Surrogate-model predictions

CdTe, +1 state of Re atom at an interstitial site, zinc-blende
functional: estimated r2SCAN
long-range migration barrier: 1 eV

Ge-I, complex of an extra, interstitial C atom and a N interstitial
functional: surrogate HSE06
energy lowering upon pairing, C_i(0) + N_i(+1) → C_i–N_i(+1): 2.38 eV

InGaZnO4 (space group P2/m), As_O-Hf_Zn pair, an ordered alloy
functional: ML-predicted HSE06
energy gain upon As_O(0) + Hf_Zn(+2) → As_O–Hf_Zn(+2): 0.12 eV

4H-SiC, complex of substitutional As on the C site and Si on the C sublattice at nearest-neighbour separation
functional: estimated HSE06
energy released by the reaction As_C(+1) + Si_C(+1) → As_C–Si_C(+2): -0.19 eV

wurtzite BeO, substitutional In on the Be sublattice paired with a C atom at an interstitial site
functional: ML-estimated HSE06
energy gain upon In_Be(-1) + C_i(-2) → In_Be–C_i(-3): 0.73 eV

HfZrO4 (space group Pc), migration of interstitial As, ordered ferroelectric, charge +3
functional: estimated r2SCAN
rate-limiting migration barrier: 1.93 eV

fcc Rh, Ga on the Rh site paired with a Rh vacancy
functional: ML-estimated r2SCAN
diffusion barrier: 1.74 eV

alpha-Al2O3, Te_O-Ti_Al pair
functional: ML-predicted HSE06
remark: shallow levels aren't counted
transition level for +1/0 relative to the VBM: 4.33 eV

rutile GeO2 (space group P42/mnm), 1NN complex of the Co interstitial with substitutional B on the Ge site
functional: estimated HSE06
binding energy (Fermi level at the valence band's top): 1.66 eV

monoclinic HfO2, nearest-neighbor pair of a Li atom at an interstitial site and As at an O site
functional: ML-HSE06
equilibrium binding energy at the conduction band's bottom: 0.37 eV

Si-I, Cu_i-Li_i complex
functional: estimated HSE06
binding energy of the neutral pair: 0.41 eV

TiO2 (space group I41/amd), F atom at an interstitial site with charge -1, anatase
functional: estimated HSE06
diffusion barrier: 0.58 eV